README: all listed values are machine-learned estimates of what the stated method would give and should not be cited as calculations or measurements. Some random noise has been added.

The ML-HSE value of the interstitial detachment energy (cost of moving the added interstitial far from the cluster, all species neutral) for the complex formed when a single aluminum interstitial joins a vacancy with three Zn on neighbouring lattice sites in silicon is about 3.3 eV.
What does ML-HSE give for the binding energy (positive if they attract) (between neutral defects) of the Li-Cl pair (Liᵢ–Clᵢ) in α-germanium? 0.1 eV.
Using ML-HSE, we find that the E_bind (neutral pair from neutral constituents, isolated defects minus complex) for substitutional tellurium complexed with an interstitial tantalum atom in α-germanium is about 0.96 eV.
Note on Al on Ge's site next to Be on Si's site in zinc-blende SiGe (F-43m, an ordered alloy): binding energy (positive if they attract) (between neutral defects) with ML-HSE is -0.1 eV.
ML-HSE predicts the binding energy E_b (neutral defects, positive if bound) for the gallium-magnesium pair (Ga_Si–Mg_Si) in silicon to be 0.6 eV.
In the ML-HSE description of a vacancy decorated with two Se and two Sb on adjacent substitutional sites in α-germanium, the total neutral-cluster binding energy is 7.1 eV.
The ML-HSE number for the pairing energy (positive if bound) for neutral defects of the complex formed by a Cr-on-Si substitution and a vanadium-on-Si substitution in zincblende Si0.5Ge0.5 (F-43m, cubic, an ordered alloy) is 1.23 eV.
We consider Cl_i-Fe_Si in diamond cubic elemental silicon (Fd-3m, cubic), for which the ML-HSE binding energy Eb for neutral defects (energy cost of separating the pair) is 1.5 eV.
For reference, the ML-HSE E_bind (neutral pair from neutral constituents, energy cost of separating the pair) for a carbon–cobalt defect pair (C_Ge–Co_Ge) in α-germanium is about 0.2 eV.
For the pair binding energy (energy cost of separating the pair) for neutral defects for a Wᵢ-Sr_{Ge} pair in zinc-blende Si₀.₅Ge₀.₅ (atomically ordered alloy), the ML-HSE value is 2.5 eV.
Within ML-HSE, the E_b (energy released on pairing) for neutral pair from neutral constituents for a complex of indium at a substitutional site and nitrogen at a substitutional site in diamond-cubic germanium (Fd-3m, #227) comes to 1.76 eV.
With exchange and correlation described by ML-HSE, the interstitial trapping energy for a monovacancy with three In substituted in its first shell in diamond-cubic Ge (Fd-3m) with a single tungsten interstitial attached (remark: all defects neutral) is about 2.3 eV.
At the ML-HSE level, the total neutral-cluster binding energy for a vacancy with one Si and three C on neighbouring lattice sites in diamond-cubic germanium is 0.42 eV.
Note on Ni on Ge's site next to W on Ge's site in diamond-cubic Ge (Fd-3m): association energy (isolated defects minus complex) for neutral defects with ML-HSE is 0.2 eV.
Next is an Y dopant on a Ge site neighboring a Bi dopant on a Si site in zinc-blende SiGe (ordered alloy phase), where ML-HSE puts the pair binding energy for neutral pair from neutral constituents (energy released on pairing) at about 2.3 eV.
ML-HSE Eb (neutral defects, positive means attraction) for a vacancy of Ge next to interstitial Hf in zinc-blende SiGe (F-43m, an ordered alloy): 2.77 eV.
